All results below come from a machine-learned surrogate that estimates what the named method would give; none is a calculation or measurement. Some random noise has been added.

Note on a substitutional boron impurity adjacent to fluorine at an interstitial site (B_Ge–F_i) in α-germanium: complex binding energy (positive if bound) for neutral defects with ML-estimated HSE is 1.1 eV.
ML-estimated HSE puts the trap binding energy (last interstitial only, all species neutral, positive if trapped) for a single Cu interstitial held at the dopant-decorated vacancy Sn4V in diamond-cubic Ge (Fd-3m) at 1.7 eV.
We report the ML-estimated HSE E_bind for neutral defects (energy cost of separating the pair) for N on Si's site next to interstitial Al in zinc-blende SiGe (F-43m, an ordered alloy) as 3.27 eV.
With exchange and correlation described by ML-estimated HSE, the neutral-interstitial binding energy for the complex formed when interstitial Nb joins a vacancy with three B on neighbouring lattice sites in Si is 3.7 eV.
In this work, the incremental interstitial binding energy for the Ta_i defect held at the vacancy-centred N3V cluster in Si-I (remark: all defects neutral) at the ML-estimated HSE level is about 1.6 eV.
Based on ML-estimated HSE, the total binding energy for the Sb3GaV complex in diamond cubic Si (Fd-3m, #227) (remark: all defects neutral) is estimated at 6.16 eV.
Note that the ML-estimated HSE binding energy (positive if they attract) (between neutral defects) for lithium at an interstitial site paired with nitrogen at an interstitial site in zinc blende Si0.5Ge0.5 (alloy in an ordered configuration) is 1.7 eV.
The short answer is that the ML-estimated HSE pairing energy for neutral pair from neutral constituents (isolated defects minus complex) for the (Ni_Si–Se_Si) defect complex in zinc-blende SiGe (an ordered alloy) is 1.63 eV.
The ML-estimated HSE value of the sequential binding energy (energy with which the preformed neutral cluster holds one further neutral interstitial) for the defect in elemental silicon made by adding interstitial Co to a vacancy decorated with three Be on adjacent substitutional sites is 2.0 eV.
The ML-estimated HSE result for the binding energy for neutral defects (positive if bound) of the Fᵢ-Sᵢ complex in zinc-blende Si₀.₅Ge₀.₅ (chemically ordered alloy) is about 1.19 eV.
Turning to the (Agᵢ–Crᵢ) defect complex in Si, the ML-estimated HSE binding energy (positive if they attract) (between neutral defects) amounts to 0.88 eV.
The ML-estimated HSE functional places the overall binding energy for a dopant-vacancy complex of composition BiSn3V in diamond-cubic Ge (Fd-3m) (remark: all defects neutral) at about 3.30 eV.
The interstitial detachment energy (cost of moving the added interstitial far from the cluster, all species neutral) for the vacancy-dopant cluster N4V in germanium (Ge) after capturing the N_i defect, according to ML-estimated HSE, is 2.45 eV.
We consider a Ni-for-Ge substitution adjacent to interstitial Ta (Ni$_{\mathrm{Ge}}$–Ta$_{\mathrm{i}}$) in zinc-blende GeSi (ordered arrangement of the alloy atoms), for which the ML-estimated HSE binding energy of the complex (energy cost of separating the pair) for neutral defects is about 2.05 eV.
If you need the overall binding energy for a vacancy decorated with three C and one Mg on adjacent substitutional sites in diamond cubic Si (Fd-3m) (remark: all defects neutral), ML-estimated HSE gives 4.05 eV.
In the ML-estimated HSE description of a vacancy whose nearest neighbours include two P in Ge (germanium) after capturing interstitial N, the interstitial detachment energy (cost of moving the added interstitial far from the cluster, all species neutral) is 2.40 eV.
Here the pair binding energy (energy released on pairing) for neutral defects for Cr at the Si position next to Li at the Ge position in zinc blende SiGe (alloy in an ordered configuration) is given by ML-estimated HSE as about 1.98 eV.
If ML-estimated HSE is used for interstitial Ag next to interstitial C in zinc-blende SiGe (F-43m, an ordered alloy), the resulting pair binding energy (neutral defects, energy released on pairing) is about 1.33 eV.
